Learned estimates of DFT results for possibly hypothetical materials (not calculations).

ML-r2SCAN predicts that cubic Ta2Be7V7CrRh14 (Fm-3m) has a phonon-limited resistivity at 300 K of 52 μΩ cm. ML-r2SCAN+rVV10 gives glassy 76.2SiO2·14.3P2O5·4.8Y2O3·4.8BaO (remark: a learned potential made the glass) a Young's modulus of 58 GPa. ML-r2SCAN gives monoclinic Ca3WO6 (P2_1/c) a mean lattice thermal conductivity with one isotope of each element at 300 K by the Boltzmann equation in r2SCAN of 2.42 W/(m K). ML-r2SCAN gives La3Fe/a-HfO2 (remark: a learned potential made the glass; this method failed a lab check) an effective work function of 3.30 eV. ML-r2SCAN+rVV10 on a learned potential's paths predicts that diffusion of interstitial phosphorus in tetragonal LaNi2P4 (I4/mmm) (path: the easiest) has a migration barrier of 0.74 eV. ML-r2SCAN predicts that amorphous Ta47Pb45P8 oxide (remark: a learned potential made the glass) has a static dielectric constant of 19.7. ML-HSE06 gives the monoclinic Ba3Sr3LaYSb6 (001) surface (P2_1/c) (from the bulk band edges) an ionization energy of 2.55 eV. ML-r2SCAN gives the monoclinic Zr2O (001) surface (C2/m) an adsorption energy of S by r2SCAN of -3.71 eV. ML-r2SCAN gives orthorhombic Ca3AuAl4 (Pmmn) a plasma frequency of 2.99 eV. an ML model of the study of a defect (r2SCAN+rVV10, against HSE06's band edges) predicts that interstitial hydrogen in trigonal SiS2 (P-3m1) (remark: further charges may be stable) has a defect's formation energy in mid-gap, under the growth that favours it of 1.00 eV. ML-HSE06 predicts that rhombohedral NaTlF6 (R-3) has an electronic permittivity of 2.26. ML-PBEsol predicts that trigonal CaScAlGa (P-3m1) has a bulk modulus of 51.6 GPa. ML-r2SCAN gives the orthorhombic Sc2Pd3Ga5 (100) surface (Cmc2_1) an adsorption energy of C by r2SCAN of 2.48 eV. ML-r2SCAN with HSE06's shift gives amorphous Te48Si27S25 (remark: a learned potential made the glass; this method failed a lab check) an estimated Tauc gap of 1.22 eV. ML-r2SCAN+rVV10 gives the interface between TiN (001) and Mg-terminated MgB2 (0001) (aluminium diboride type) (remark: this method failed a lab check) a work of separation of 1.53 J/m². ML-r2SCAN+rVV10 predicts that amorphous Si43P36Ti13Zr8 oxide (remark: a learned potential made the glass) has a formation energy of -2.82 eV/atom. ML-r2SCAN predicts that crystalline Hf3NbN4/a-Al2O3, interfacial oxygen 4.5 nm⁻² (remark: a learned potential made the glass) has a unrelaxed work of separation of 4.60 J/m². ML-r2SCAN+rVV10 with HSE06 band edges predicts that the interface between Ni (001) and CeO2 (110) (fluorite type) has an electron barrier of 0.87 eV. ML-r2SCAN gives Nd5O4(TeO3)2F3 (P2) a hole mass of 4.8 m_e. ML-r2SCAN with HSE06 band edges predicts that a nitrogen dopant on an oxygen site in monoclinic Ca4LaO(BO3)3 (Cm) (remark: further charges may be stable) has a transition level above valence band (0/-1) of 2.58 eV. ML-r2SCAN+rVV10 predicts that orthorhombic BaAsF (Cmcm) has a formation energy of -2.60 eV/atom. ML-r2SCAN gives tetragonal Co4Cd (I4/m) a shear modulus of 55 GPa. ML-r2SCAN gives glassy Si0.62Ta0.38O1.211N0.652 (remark: a learned potential made the glass) a formation energy of -2.16 eV/atom. ML-r2SCAN predicts that the (Bi_Ge + Ge_Bi) defect complex in eulytite-type Bi4Ge3O12 (charge: 0) has an energy to exchange two nearby atoms of 2.57 eV. ML-r2SCAN+rVV10 gives monoclinic BaIn3Ag3Sb4O5 (C2/m) a formation energy of -1.10 eV/atom. ML-r2SCAN gives tetragonal GdGePN4 (I-4) a shear modulus of 76 GPa. ML-RPBE gives the monoclinic Ag5Sn4Zn2 (001) surface (P2/m) an adsorption energy of H by RPBE of 0.43 eV. ML-r2SCAN+rVV10 predicts that tetragonal KLi2VS4 (I-42m) has a hole mass of 1.51 m_e. ML-r2SCAN on a learned potential's paths gives Na migration by the vacancy mechanism in Na4CdZnSn2Se8 (P-42m) (charge: 1, path: the easiest) a migration barrier of 0.43 eV. ML-r2SCAN+rVV10 gives glassy Na40B32N28 (mass density 2.343 g cm⁻³) (remark: a learned potential made the glass) a Young's modulus of 76 GPa. ML-r2SCAN+U and HSE06 predicts that monoclinic C9H16O3 (P2_1) has a static dielectric constant of 3.62. ML-r2SCAN gives cattierite (CoS2) (remark: without LO-TO splitting) a highest zone-center phonon frequency of 439 cm-1.